Predictions of a model fitted to DFT for real and hypothetical materials (not simulated directly)

Formula & Functional & Remark & Work of separation W$_{sep}$ [J/m²] \\
\hline
Mg$_2$SiO$_4$(100)/CuGaS$_2$(110) interface & ML-r2SCAN+rVV10 & this method failed a lab check & 0.82 \\
Xe(111)/RbLaSe$_2$(0001) interface & ML-r2SCAN+rVV10 & this method failed a lab check & 0.12 \\
La$_2$BiO$_2$(101)/In$_6$WO$_{12}$(12$\bar{3}$$\bar{1}$) interface & ML-r2SCAN+rVV10 & this method failed a lab check & 1.60 \\
Xe(100)/ZnSe$_2$(100) interface & ML-r2SCAN+rVV10 & this method failed a lab check & 0.18 \\
Pd$_7$Se$_4$(110)/NiMnSb(110) interface & ML-r2SCAN+rVV10 & this method failed a lab check & 2.39 \\
trigonal La$_2$O$_3$(0001)/BaHI(001) interface & ML-r2SCAN+rVV10 & this method failed a lab check & 0.30 \\
BaSrTi$_2$O$_6$(110) [perovskite (100)]/CaHCl(001) interface & ML-r2SCAN+rVV10 & this method failed a lab check & 0.51 \\
Fm-3m RbBr(100) on F-43m BN(100) & ML-r2SCAN+rVV10 & this method failed a lab check & 0.36 \\
TmIn$_3$(100)/MgSb$_2$O$_6$(001) interface & ML-r2SCAN+rVV10 & this method failed a lab check & 4.07 \\
P63/mmc Ru(0001) on Pm-3m MgAu(110), fit 2 & ML-r2SCAN+rVV10 & this method failed a lab check & 3.05 \\
ZnGeN$_2$(010)/AgGaSe$_2$(101) interface & ML-r2SCAN+rVV10 & this method failed a lab check & 0.92 \\
TiN(100)/Ti$_3$O(0001) interface & ML-r2SCAN+rVV10 & this method failed a lab check & 3.33 \\
BaAg$_2$(011)/HfN(100) interface & ML-r2SCAN+rVV10 & this method failed a lab check & 1.02 \\
Ba$_3$V$_2$O$_8$(01$\bar{1}$2)/MgAl$_2$O$_4$(110) interface & ML-r2SCAN+rVV10 & this method failed a lab check & 1.56 \\
P-43m Cu3VS4(110) on P63mc AlN(11-20), fit 4 & ML-r2SCAN+rVV10 & this method failed a lab check & 1.00 \\
Co$_2$FeGa(111)/AgTaF$_6$(001) interface & ML-r2SCAN+rVV10 & this method failed a lab check & 1.18 \\